| Compound | Space group | System | Functional | Remark | Result |
|---|---|---|---|---|---|
| monolayer PtTe2 on RuAl(110) | - | - | ML-r²SCAN+rVV10 with HSE06 band edges | this method failed a lab check | n-SBH 0.96 eV |
| a-Ge24Si49Te27 (at.%) | - | - | ML-r²SCAN with HSE06's shift | a learned potential made the glass; this method failed a lab check | estimated Tauc bandgap Eg 0.76 eV |
| Mg impurity in Ir at T = 500 K | - | - | ML-r²SCAN | - | segregation free energy at grain boundaries (ΔF_seg) -0.44 eV |
| Zn2CrV3O8 | R-3 | (11-26) surface, from the bulk band edges | ML-HSE06 | - | VBM depth below vacuum 5.45 eV |
| AlTa2Si | P42/mmc | (100) surface | ML-r²SCAN | - | surface energy per unit area 2.15 J/m^2 |
| Rb3MgPb4 | Cmcm | - | ML-r²SCAN | - | formation energy per atom -0.30 eV per atom |
| Ag3PSe4 | Pmn21 | interstitial H | an ML model of the study of a defect (r²SCAN, against HSE06's band edges) | further charges may be stable | defect formation energy for a midgap Fermi level, minimized over the allowed atomic chemical potentials 1.46 eV |
| Li2PdO2 | Immm | neutral oxygen vacancy, O-rich | ML-r²SCAN | - | energy of formation 3.32 eV |
| ordered CsI0.5Cl0.5O4 | I-4m2 | (103) surface | ML-r²SCAN+U | - | surface energy per unit area 0.12 J/m^2 |
| β-ZrMo2O8(20-1) on monoclinic HgCdO2(11-1) | - | - | ML-r²SCAN+rVV10 with HSE06 band edges | - | valence band step from HgCdO2 to ZrMo2O8 -1.55 eV |
| I4/mcm SrS2(100) on Fd-3m Si(110) | - | - | ML-r²SCAN+rVV10 with HSE06 band edges | - | valence band step from Si to SrS2 -0.44 eV |
| a-(SiO2)0.509(ZrO2)0.335(Ta2O5)0.156 | - | - | ML-r²SCAN with HSE06's shift | a learned potential made the glass; this method failed a lab check | estimated Tauc bandgap Eg 5.20 eV |